# Predictions of a model fitted to DFT for real and hypothetical materials (not calculations)

Calculations on Y12Ta9V53Cr2Mo4 (P4/mmm, No. 123) with ML-GGA-PBEsol yield a predicted band gap of 0.00 eV.
Calculations on LaGaO3/Ba0.5Sr0.5ZrO3, (001) orientation, at the in-plane lattice constant of LaGaO3 with an ML model of a dielectric-dependent hybrid + SOC (remark: this method failed a lab check) yield a ΔEc (Ba0.5Sr0.5ZrO3 relative to LaGaO3) of -0.61 eV.